Task: estimate the ML-r²SCAN+rVV10 result for In2TeSe in P4mm.
Answer: mean sound speed 1.7 km/s